Predictions of a model fitted to DFT for possibly hypothetical materials (not simulated directly).

When CaCuP₂ (Cmcm) is calculated with ML-r2SCAN, the Drude plasma frequency is 5.65 eV.

When cubic SrF₂(111) with a tetragonal BaSrTi₂O₆(100) [perovskite (110)] overlayer, fit 3 is calculated with ML-r2SCAN+rVV10 with HSE06 band edges, the barrier height for holes going from BaSrTi₂O₆ to SrF₂ is 3.06 eV.

We ran ML-r2SCAN+U on La3BiO6 (Ibca) (remark: without LO-TO splitting) and found that its top zone-centre optical mode is 528 1/cm.

When AlMgB₅O₁₀ (P2₁/c) is calculated with ML-r2SCAN, the predicted VBM–CBM gap is 6.75 eV.

When FrLa(SeO₄)₂ (P-6) is calculated with ML-r2SCAN, the hole effective mass is 8.0 m0.

When the interface of YₓBi₁₋ₓInO₃ (x = 0.5) with AgTaₓNb₁₋ₓO₃ (x = 0.5), pseudomorphic on CaZr₀.₅Ge₀.₅O₃(001) is calculated with an ML model of a dielectric-dependent hybrid with spin–orbit coupling (remark: this method failed a lab check), the barrier height for holes going from Y₀.₅Bi₀.₅InO₃ to AgTa₀.₅Nb₀.₅O₃ is 0.16 eV.

We ran ML-r2SCAN+rVV10 on a cubic ThN(100)/hexagonal BaAgP(10-10) junction (remark: this method failed a lab check) and found that its W_sep is 1.14 J m-2.

We ran ML-HSE06 on the (20-1) surface of C₇H₇MnN₇O (Cc) (from the bulk band edges) and found that its ionization potential (IP) is 5.96 eV.

We ran ML-r2SCAN+rVV10, quasi-harmonic to first order on InAl₂BS₆ (P3₁) and found that its αV/3 at 300 K (r2SCAN) is 7.8 ×10⁻⁶ K⁻¹.

We ran ML-r2SCAN+rVV10 with HSE06 band edges on Cmcm BaPd(010) on P21/c As2Se3(010) (remark: this method failed a lab check) and found that its electron Schottky barrier is 0.86 eV.

When a Pd(111)/Mg-terminated MgB₂(0001) (aluminium diboride type) stack is calculated with ML-r2SCAN+rVV10 (remark: this method failed a lab check), the W_sep is 4.11 J m-2.

When a K-on-Pb substitution in ordered PbBr₀.₅Cl₁.₅ (C2/m) is calculated with an ML model of the study of a defect (r2SCAN+rVV10, against HSE06's band edges) (remark: further charges may be stable), the mid-gap defect formation energy in the most favourable chemical-potential limit is 0.26 eV.

We ran an ML model of a dielectric-dependent hybrid with spin–orbit coupling on the interface of Sr₀.₅Pb₀.₅Zr₀.₇₅Hf₀.₂₅O₃ with SrZrₓTi₁₋ₓO₃ (x = 0.25), pseudomorphic on AgNbO₃(001) (remark: this method failed a lab check) and found that its barrier height for holes going from Sr₀.₅Pb₀.₅Zr₀.₇₅Hf₀.₂₅O₃ to SrZr₀.₂₅Ti₀.₇₅O₃ is 0.93 eV.

When interstitial O in C₆H₅N₃O₄ (P-1) is calculated with ML-r2SCAN with HSE06 band edges (remark: further charges may be stable), the (0/+) charge transition level above the VBM is 0.59 eV.

When Ba0.5Sr0.5Hf0.75Ti0.25O3/KNbO3 on SrHfO3(001) is calculated with an ML model of a dielectric-dependent hybrid with spin–orbit coupling (remark: this method failed a lab check), the barrier height for holes going from Ba₀.₅Sr₀.₅Hf₀.₇₅Ti₀.₂₅O₃ to KNbO₃ is -0.49 eV.

When PbTiO3/LaAl0.5Sc0.5O3 on Sr0.5Pb0.5Hf0.5Ti0.5O3(001) is calculated with an ML model of a dielectric-dependent hybrid with spin–orbit coupling (remark: this method failed a lab check), the barrier height for holes going from PbTiO₃ to LaAl₀.₅Sc₀.₅O₃ is 1.13 eV.